## orthorhombic Sr2MgIn2N4 (strontium magnesium indium nitride) (space group Pnma)
ML-r²SCAN and r²SCAN+rVV10 results
εs: 18.1

## non-crystalline gallium-antimony-tellurium (34 at.% Ga, 26 at.% Sb and 40 at.% Te)
ML-hybrid DFT (HSE06) results
remark: a learned potential made the glass
estimated band gap excluding tail states: 1.52 eV

## orthorhombic NaMoO2(AsO4) (space group Pnma)
ML-DFT (r2SCAN) results
estimated VBM–CBM gap: 3.09 eV

## MoTi2MnAl2 (space group P4mm), Mn and Mo on each other's sites, charge: 0
ML-DFT (r2SCAN) results
site-exchange energy for two neighboring atoms: -0.26 eV

## orthorhombic Zn3Mo3B4 (zinc molybdenum boride) (space group Amm2)
ML-DFT (r2SCAN) results
Drude plasma energy ħΩ_p: 3.07 eV

## AuCu/InGaAs2(110) Schottky contact
ML-DFT (r2SCAN) results
interfacial energy per unit area (γ_int): 0.67 J m-2

## tetragonal La5AlTe4 (lanthanum aluminum telluride) (space group I4/m), (110) slab
ML-r²SCAN+rVV10 results
work function: 2.83 eV

## orthorhombic CsSmMoO4ICl (space group Cmce)
ML-DFT (r2SCAN) results
direction-averaged phonon thermal conductivity of the isotopically pure crystal at 300 K from the Boltzmann transport equation with r2SCAN: 0.79 W/(m·K)

## monoclinic Cd3Se2S (space group Cc), F on the S site
ML-hybrid DFT (HSE06) results
remark: further charges may be stable
donor level (0/+1) above Ev: 1.71 eV

## orthorhombic SrAs10 (strontium arsenide) (space group Cmc21), O on the As site, in the growth environment that most promotes this defect
ML-r²SCAN with HSE06 band edges results
remark: further charges may be stable
formation energy ΔEf with the Fermi level at the center of the bandgap: 1.85 eV

## Te(10-10) (P3121)/Zr2N2S(10-10) (P63/mmc) interface
ML-r²SCAN+rVV10 with HSE06 band edges results
valence band discontinuity ΔEv (positive if higher in Te): 0.87 eV

## chalcopyrite Ga0.5Al0.5N, Ni on the Ga site
ML-hybrid DFT (HSE06) results
remark: further charges may be stable
acceptor level (−1/0) above Ev: 2.08 eV

## W(110)/C54-type TiSi2(001)
ML-r²SCAN+rVV10 results
remark: this method failed a lab check
work of separation W_sep: 4.81 J m-2

## TiPd4Sn (space group C2/m), (001) surface
ML-DFT (r2SCAN) results
work function: 4.56 eV

## non-crystalline antimony-tellurium-sulfur (22 at.% Sb, 53 at.% Te and 25 at.% S)
ML-r²SCAN+rVV10 results
remark: a learned potential made the glass
mass per unit volume: 5.20 g cm⁻³

## monoclinic NdSmSbAsIr2 (space group Cm)
ML-DFT (r2SCAN) results
formation energy from the elements: -1.04 eV/atom